Estimated by a model fitted to DFT

* polar orthorhombic HfO2, Na replacing a Hf atom next to a V_O vacancy: ML-estimated HSE06 (remark: shallow levels aren't counted) (+1/-1) level measured from the valence band maximum 1.19 eV
* α-Al2O3, B on the Al sublattice and interstitial Cu side by side: ML-estimated HSE06 (remark: shallow levels aren't counted) ε(+1/0) above the valence band maximum 6.15 eV
* 3C-SiC, P_Si-Ru_C complex: ML-HSE06 (remark: shallow levels aren't counted) transition level for +1/0 relative to the VBM 2.11 eV
* Si, complex of a substitutional vanadium atom and an interstitial Ni atom: surrogate DFT-HSE06 (remark: shallow levels aren't counted) ε(0/+) − Ev 0.53 eV
* rutile SnO2, Ca on Sn's site next to interstitial F: ML-predicted HSE06 (remark: shallow levels aren't counted) position of the -1/-2 level above the VBM 1.48 eV
* rock-salt MgO, Ca on Mg's site next to Mn on Mg's site: ML-predicted HSE06 (remark: shallow levels aren't counted) E(+1/0) − E_VBM 2.41 eV
* zinc-blende GaP, In replacing a Ga atom next to substitutional Re on the Ga sublattice: ML-predicted HSE06 (remark: shallow levels aren't counted) ε(+2/+1) referenced to the valence band edge 0.41 eV
* zinc-blende ZnSe (F-43m), germanium in place of one zinc atom next to a zinc vacancy: ML-estimated HSE06 (remark: shallow levels aren't counted) transition level above valence band (0/-2) 2.11 eV
* monoclinic ZrO2, Ga on O's site next to Ge on Zr's site: ML-predicted HSE06 (remark: shallow levels aren't counted) (-3/-4) level measured from the valence band maximum 4.85 eV
* zinc-blende ZnS, F on S's site next to interstitial Cr: surrogate HSE06 (remark: shallow levels aren't counted) +3/+2 thermodynamic level (from VBM) 0.42 eV
* 2H-WS2 (P63/mmc), Cl_i defect adjacent to an interstitial Fe atom: surrogate HSE06 (remark: shallow levels aren't counted) transition level above valence band (+2/+1) 0.14 eV
* cubic In2O3, complex of Mo replacing an In atom and Ti in place of one In atom: ML-estimated HSE06 (remark: shallow levels aren't counted) transition level above valence band (+4/+3) 1.4 eV
* zinc-blende GaAs, complex of the Sb-on-Ga substitution and Sn substituting for Ga at nearest-neighbour separation: surrogate HSE06 (remark: shallow levels aren't counted) (+2/+1) level measured from the valence band maximum 1.28 eV
* HfZrO4 (Pc), Na at a Hf site paired with Te on the O site, an ordered alloy: ML-estimated HSE06 (remark: shallow levels aren't counted) transition level for +1/-1 relative to the VBM 2.23 eV
* wurtzite GaN, S_N-V_N pair: ML-predicted HSE06 (remark: shallow levels aren't counted) +1/0 ionization level above the VBM 2.57 eV
* alpha-quartz GeO2 (P3121), 1NN complex of the Al-on-Ge substitution with the Ni_i defect: surrogate HSE06 (remark: shallow levels aren't counted) transition level above valence band (+1/0) 3.24 eV
* α-quartz SiO2, Hf in place of one Si atom next to S on the O site: ML-predicted HSE06 (remark: shallow levels aren't counted) transition level above valence band (+2/+1) 1.23 eV
* wurtzite ZnO, one Mo atom in place of a host Zn atom immediately neighbouring the O monovacancy: estimated HSE06 (remark: shallow levels aren't counted) ε(+1/0) above the valence band maximum 2.23 eV
* Ge-I, one Nb atom in place of a host Ge atom adjacent to P on the Ge sublattice: estimated HSE06 (remark: shallow levels aren't counted) transition level above valence band (+2/0) 0.26 eV
* rhombohedral perovskite LaAlO3, complex of substitutional Cl on the O sublattice and a Mo atom occupying an Al site: estimated HSE06 (remark: shallow levels aren't counted) energy of the +3/+2 transition above the valence band top 2.69 eV
* w-AlN, V_Al-Mn_i pair: surrogate HSE06 (remark: shallow levels aren't counted) +1/0 level relative to the VBM 1.91 eV
* beta-Si3N4 (P63/m), complex of Ag at a Si site and a Hf_Si substitution: ML-predicted HSE06 (remark: shallow levels aren't counted) ε(+1/0) − E_V 0.13 eV
* hafnon (HfSiO4), first-neighbour pair formed by Cu at an interstitial site and Mg at a site normally held by Hf: ML-HSE06 (remark: shallow levels aren't counted) thermodynamic 0/-1 level above the valence band 3.44 eV
* B3 AlAs, complex of Mo occupying one Al site and substitutional Re on the Al site at nearest-neighbour separation: surrogate HSE06 (remark: shallow levels aren't counted) ε(+1/0) − E_V 1.11 eV